Surrogate-model predictions

Calculations on hexagonal Cr₂AlC(0001)/hexagonal Pd₂Si(112̄1) with ML-estimated r2SCAN+rVV10 yield a work of separation of 4.26 J/m².